Machine-learning estimates, not calculations

Crystal  Theory  Remark  Work of separation W$_{sep}$ [J/m^2]
CrB$_{4}$(101)/CaHCl(001) junction  surrogate r2SCAN+rVV10  this method failed a lab check: work of separation  0.6
Nb$_{6}$C$_{5}$(021)/FePt(101) junction  surrogate r2SCAN+rVV10  -  2.9
MoB(001)/WP$_{2}$(010) junction  surrogate r2SCAN+rVV10  -  2.1
Ir$_{4}$Si$_{5}$(001)/LaOF(001) junction  surrogate r2SCAN+rVV10  this method failed a lab check: work of separation  1.4
HfTe$_{2}$(0001)/RbAgO(110) junction  surrogate r2SCAN+rVV10  this method failed a lab check: work of separation  0.4
YZn(111)/Er(10-10) junction  surrogate r2SCAN+rVV10  -  2.4
Fd-3m PrMg2(100) on R-3m PtCoO2(11-20)  surrogate r2SCAN+rVV10  -  3.7
I4/mmm ZrAl3(001) on R-3c LaCuO3(01-12)  surrogate r2SCAN+rVV10  -  6.6
P4/nmm LaCuOS(001) on P4/nmm AgLaOS(102)  surrogate r2SCAN+rVV10  -  1.5
Sr$_{2}$GeSe$_{4}$(010)/Gd$_{2}$Sn$_{2}$O$_{7}$(110) junction  surrogate r2SCAN+rVV10  -  0.8
P6/mmm NbB2(11-20) on I4/mcm Cr5B3(001)  surrogate r2SCAN+rVV10  -  5.2
I4/m Ti5Se4(110) on Pm-3m Ni3Si(100)  surrogate r2SCAN+rVV10  -  2.5
Nb(110)/NbAs(001) junction  surrogate r2SCAN+rVV10  -  4.8
Hf$_{5}$Si$_{3}$(10-10)/Si$_{3}$Ge(112) [diamond structure (110)] junction  surrogate r2SCAN+rVV10  this method failed a lab check: work of separation  3.5
Pt(111)/Sr$_{2}$Nb$_{2}$O$_{7}$(010) junction  surrogate r2SCAN+rVV10  this method failed a lab check: work of separation  0.8
Fm-3m TiC(100) on I4/mmm SrGa4(112)  surrogate r2SCAN+rVV10  -  1.8
Tm(0001)/RbH(100) junction  surrogate r2SCAN+rVV10  this method failed a lab check: work of separation  1
Pm-3m SmRh(100) on P4/nmm ZrS(001)  surrogate r2SCAN+rVV10  -  2.3
P21/c LaTaO4(001) on Fd-3m La2Hf2O7(110)  surrogate r2SCAN+rVV10  -  1.2
Co$_{2}$FeAl(111)/Mg$_{2}$Sn(111) junction  surrogate r2SCAN+rVV10  this method failed a lab check: work of separation  2.3
Ta(110)/SrH$_{2}$(100) junction  surrogate r2SCAN+rVV10  this method failed a lab check: work of separation  1.8
Sc$_{4}$C$_{3}$(110)/KI(110) junction  surrogate r2SCAN+rVV10  -  0.8
Pt$_{2}$Te$_{3}$(0001)/NbTe$_{4}$(100) junction  surrogate r2SCAN+rVV10  -  0.3
MgSiAs$_{2}$(001)/monoclinic Al$_{2}$O$_{3}$(100) junction  surrogate r2SCAN+rVV10  -  0.6